Predictions of a model fitted to DFT for possibly hypothetical materials

crystal & space group & case & functional & remark & result \\
\hline
ordered Mg0.5Zn0.5Cl2 & I-42d, tetragonal & - & ML-HSE & - & ε_inf 2.57 \\
Ti3V6Cr3Si10 & I4mm & (107) surface & an ML model of the study of adsorption in HSE06+D4 (starting from r2SCAN's structures) & - & E_ads(H) from HSE06+D4 -1.14 eV \\
Ti2W4Cd4Al2As3 & R-3m & - & ML-r2SCAN+rVV10 & - & predicted energy band gap 0.00 eV \\
Al0.79Si0.21O1.605 glass & - & - & ML-HSE & a learned potential made the glass & predicted bandgap with tail states 5.41 eV \\
Nb0.4B0.33Si0.27O2.035 glass & - & - & ML-r2SCAN+rVV10 & a learned potential made the glass & mass density 3.02 g/cm³ \\
Ca5Ir2IF & I4/mcm, tetragonal & - & ML-r²SCAN & - & formation energy per atom -1.23 eV atom⁻¹ \\
Ba3ScP3 & P2_1/c, monoclinic & (10-2) surface, from the bulk band edges & ML-HSE & - & ionisation energy 3.18 eV \\
amorphous SiO2/HfO2 with an oxide layer of 75% Te and 25% Mg & - & - & ML-r²SCAN & a learned potential made the glass; this method failed a lab check; the HfO2 is largely crystalline & Vth change -0.727 V \\